Machine-learning estimates, not calculations

α-Al2O3, C–Ga defect pair (C_Al–Ga_O) / ML-predicted HSE06 (remark: shallow levels aren't counted) / (2+/0) charge transition level below the CBM: 4.71 eV